Estimates, from a fitted model

# ML-estimated dielectric constant
SrHfZnI2O9: 14.5
SeCl3 [No. 12]: 5.5
Sr1.9Ba0.1MgGe2O7: 8.7
iron ytterbium oxide (FeYb2O4) [No. 227]: 15.7
calcium titanium lithium oxide (CaTiLi2O4): 16.6
P2S3: 7.4
chromium holmium sulfide (CrHoS3) [No. 62]: 19.3
Ca4La3GdO10: 23.6
calcium copper zirconium oxide (Ca3CuZrO6): 16.8
erbium silver oxide (ErAgO3): 13.4
scandium copper titanium oxide (Sc2CuTiO6): 21.3
Ca2CdGe2O7 [No. 113]: 12.9
RbNaB4O7: 5.4
CeTaSiO6: 22.6
Ba0.8Zn0.2Gd2O4: 21.1
AgTa0.52Nb0.48S3: 45.9